Learned estimates of DFT results for real and hypothetical materials (not first-principles results).

YLaSb2 (R-3m)
functional: ML-r2SCAN+rVV10
Drude plasma frequency: 1.70 eV

CuAu(101)–KTaO3(110) (cubic perovskite structure) interface
functional: ML-r2SCAN+rVV10
remark: this method failed a lab check
W_sep: 0.71 J m⁻²

SnTi/amorphous HfO2
functional: ML-DFT (r2SCAN)
remark: a learned potential made the glass; this method failed a lab check
eWF: 3.77 eV

Cs3KSeS (Cc)
functional: ML-r2SCAN+rVV10
effective mass of a hole (m*h): 5.3 m_0